Ta3HfB2 (Fmm2) by ML-r2SCAN => plasma frequency 4.25 eV